Estimated by a model fitted to DFT

rock-salt InTe (100)/sillenite Bi12SiO20 (100) | ML-predicted r2SCAN+rVV10 (remark: this method failed a lab check: work of separation) | work per unit area to separate the interface into two free surfaces 0.68 J/m²
R-3m SrSn2As2(0001) on P2/c InTaO4(010) | ML-predicted r2SCAN+rVV10 (remark: this method failed a lab check: work of separation) | work per unit area to separate the interface into two free surfaces 0.54 J/m²
tetragonal TiAl (101)/orthorhombic Ca3VN3 (010) | ML-predicted r2SCAN+rVV10 (remark: this method failed a lab check: work of separation) | work per unit area to separate the interface into two free surfaces 1.87 J/m²
Pm-3m NiAl(110) on Pm-3m LuPd(110) | ML-predicted r2SCAN+rVV10 | work per unit area to separate the interface into two free surfaces 2.76 J/m²
cubic TiRu (110)/tetragonal GeO2 (110) | ML-predicted r2SCAN+rVV10 (remark: this method failed a lab check: work of separation) | work per unit area to separate the interface into two free surfaces 2.76 J/m²
rock-salt ErAs (100)/tetragonal Pt3Ge (101) | ML-predicted r2SCAN+rVV10 | work per unit area to separate the interface into two free surfaces 2.24 J/m²
hexagonal NbB2 (10-11)/hexagonal Ho (10-10) | ML-predicted r2SCAN+rVV10 | work per unit area to separate the interface into two free surfaces 3.33 J/m²
L12 NbRh3 (111)/cubic BaS (100) | ML-predicted r2SCAN+rVV10 (remark: this method failed a lab check: work of separation) | work per unit area to separate the interface into two free surfaces 1.41 J/m²
413 MAX phase AlTi4N3 (0001)/monoclinic ZnV2O6 (10-1) | ML-predicted r2SCAN+rVV10 (remark: this method failed a lab check: work of separation) | work per unit area to separate the interface into two free surfaces 4.39 J/m²
tetragonal BiOF (001)/cubic SrS (100) | ML-predicted r2SCAN+rVV10 | work per unit area to separate the interface into two free surfaces 0.61 J/m²
P21/m HfTe3(001) on P63/mmc RhTe(10-10) | ML-predicted r2SCAN+rVV10 | work per unit area to separate the interface into two free surfaces 0.4 J/m²
fcc Ac (110)/bcc Cr (110) | ML-predicted r2SCAN+rVV10 | work per unit area to separate the interface into two free surfaces 2.23 J/m²
cubic YZn (100)/tetragonal Mo2B (001) | ML-predicted r2SCAN+rVV10 | work per unit area to separate the interface into two free surfaces 3.6 J/m²
cubic Mo3Si (111)/tetragonal NbAs (101) | ML-predicted r2SCAN+rVV10 | work per unit area to separate the interface into two free surfaces 3.71 J/m²
hexagonal Hf5Ge3 (10-10)/monoclinic Ta2Se3 (10-1) | ML-predicted r2SCAN+rVV10 | work per unit area to separate the interface into two free surfaces 2.05 J/m²
hexagonal NbN (10-10)/cubic Li2S (110) | ML-predicted r2SCAN+rVV10 (remark: this method failed a lab check: work of separation) | work per unit area to separate the interface into two free surfaces 0.71 J/m²
cubic Na2S (111)/β-BaO2H2 (001) | ML-predicted r2SCAN+rVV10 | work per unit area to separate the interface into two free surfaces 0.56 J/m²
β-ThCl4 (100)/rhombohedral RbSmSe2 (0001) | ML-predicted r2SCAN+rVV10 | work per unit area to separate the interface into two free surfaces 0.3 J/m²
hexagonal LaCu2 (10-11)/cubic ZrOS (110) | ML-predicted r2SCAN+rVV10 (remark: this method failed a lab check: work of separation) | work per unit area to separate the interface into two free surfaces 1.52 J/m²
R-3m HgIn(01-12) on Pnma Sr3SiO(100) | ML-predicted r2SCAN+rVV10 (remark: this method failed a lab check: work of separation) | work per unit area to separate the interface into two free surfaces 1.42 J/m²
cubic La (100)/tetragonal MgF2 (100) | ML-predicted r2SCAN+rVV10 (remark: this method failed a lab check: work of separation) | work per unit area to separate the interface into two free surfaces 0.64 J/m²
Pnma GeSe(100) on Pnma YCuS2(001) | ML-predicted r2SCAN+rVV10 | work per unit area to separate the interface into two free surfaces 0.42 J/m²
Pnma PtGe(101) on P63/mmc BN(0001) | ML-predicted r2SCAN+rVV10 (remark: this method failed a lab check: work of separation) | work per unit area to separate the interface into two free surfaces 0.36 J/m²
hexagonal Ru (10-11)/rhombohedral NaTmS2 (10-14) | ML-predicted r2SCAN+rVV10 (remark: this method failed a lab check: work of separation) | work per unit area to separate the interface into two free surfaces 2.03 J/m²
Fm-3m NaBr(100) on R-3m Ba2NF(01-12) | ML-predicted r2SCAN+rVV10 | work per unit area to separate the interface into two free surfaces 0.27 J/m²
hexagonal Nb3Se4 (10-10)/cubic LuRh2 (100) | ML-predicted r2SCAN+rVV10 | work per unit area to separate the interface into two free surfaces 2.07 J/m²
hexagonal ScTe (10-13)/fcc Ac (111) | ML-predicted r2SCAN+rVV10 | work per unit area to separate the interface into two free surfaces 1.45 J/m²
Pbcn Mo2C(010) on P63/mmc Ru(10-11) | ML-predicted r2SCAN+rVV10 | work per unit area to separate the interface into two free surfaces 5.23 J/m²
tetragonal ZrSiS (001)/monoclinic MgWO4 (110) | ML-predicted r2SCAN+rVV10 (remark: this method failed a lab check: work of separation) | work per unit area to separate the interface into two free surfaces 0.34 J/m²
Fddd TiSi2(010) on Im-3m Ta(100) | ML-predicted r2SCAN+rVV10 | work per unit area to separate the interface into two free surfaces 4.2 J/m²
cubic LaRh2 (100)/hexagonal YB2 (11-20) | ML-predicted r2SCAN+rVV10 | work per unit area to separate the interface into two free surfaces 3.12 J/m²
Pbcn Mo2C(010) on Pnma CoB(001) | ML-predicted r2SCAN+rVV10 | work per unit area to separate the interface into two free surfaces 4.8 J/m²